# ML estimates for possibly hypothetical materials (not simulated directly)

Calculations on C2/m HgCdO2(11-1) on P3221 SiO2(10-11), fit 2 with ML-r2SCAN+rVV10 with HSE06 band edges yield a barrier height for holes going from HgCdO2 to SiO2 of 2.06 eV. With ML-r2SCAN+rVV10 with HSE06 band edges, we obtain for the ZnS(100) [F-43m]/SnF4(001) [I4/mmm] heterojunction, fit 2 a barrier height for holes going from ZnS to SnF4 of 4.78 eV. With ML-r2SCAN+rVV10 with HSE06 band edges, we obtain for the YPtSb(100) [F-43m]/SrTiO3(100) [Pm-3m] heterojunction a barrier height for holes going from YPtSb to SrTiO3 of 3.61 eV. Calculations on the Ga4GeO8(001) [C2/m]/Cu2ZnGeTe4(001) [I-4] heterojunction with ML-r2SCAN+rVV10 with HSE06 band edges yield a barrier height for holes going from Ga4GeO8 to Cu2ZnGeTe4 of -3.56 eV. With ML-r2SCAN+rVV10 with HSE06 band edges, we obtain for the OsAl2(101) [I4/mmm]/PbZrO3(001) [Pbam] heterojunction a barrier height for holes going from OsAl2 to PbZrO3 of 2.98 eV. With ML-r2SCAN+rVV10 with HSE06 band edges, we obtain for the AgCl(100) [Fm-3m]/SrMg2Sb2(0001) [P-3m1] heterojunction a barrier height for holes going from AgCl to SrMg2Sb2 of -1.59 eV. Calculations on the InN(10-10) [P6_3mc]/Sb2Te2Se(0001) [R-3m] heterojunction with ML-r2SCAN+rVV10 with HSE06 band edges yield a barrier height for holes going from InN to Sb2Te2Se of -0.98 eV. Calculations on P21/m PbTi3O7(101) on Cmce LaOS(111) with ML-r2SCAN+rVV10 with HSE06 band edges yield a barrier height for holes going from PbTi3O7 to LaOS of -2.06 eV. With ML-r2SCAN+rVV10 with HSE06 band edges, we obtain for the ZnS(111)A [F-43m]/AgLaOS(001) [P4/nmm] heterojunction a barrier height for holes going from ZnS to AgLaOS of -0.50 eV. With ML-r2SCAN+rVV10 with HSE06 band edges, we obtain for F-43m YPtSb(100) on F-43m NbFeSb(110) a barrier height for holes going from YPtSb to NbFeSb of 0.83 eV. With ML-r2SCAN+rVV10 with HSE06 band edges, we obtain for the BaNb2O6(010) [C222_1]/GaN(10-10) [P6_3mc] heterojunction a barrier height for holes going from BaNb2O6 to GaN of -2.05 eV. With ML-r2SCAN+rVV10 with HSE06 band edges, we obtain for the CuAlTe2(110) [I-42d]/Cu3TaTe4(110) [P-43m] heterojunction a barrier height for holes going from CuAlTe2 to Cu3TaTe4 of -0.06 eV. With ML-r2SCAN+rVV10 with HSE06 band edges, we obtain for the MgSe(100) [Fm-3m]/HoN(100) [Fm-3m] heterojunction (remark: 4f levels left out) a barrier height for holes going from MgSe to HoN of -0.76 eV. Calculations on the ZnO(10-10) [P6_3mc]/FeBO3(10-14) [R-3c] heterojunction with ML-r2SCAN+rVV10 with HSE06 band edges yield a barrier height for holes going from ZnO to FeBO3 of 0.98 eV. Calculations on the MgSiAs2(110) [I-42d]/SiC2N4(100) [Pn-3m] heterojunction, fit 2 with ML-r2SCAN+rVV10 with HSE06 band edges yield a barrier height for holes going from MgSiAs2 to SiC2N4 of 1.88 eV. Calculations on the SrF2(111) [Fm-3m]/Cs2O(10-14) [R-3m] heterojunction, fit 2 with ML-r2SCAN+rVV10 with HSE06 band edges yield a barrier height for holes going from SrF2 to Cs2O of -5.54 eV.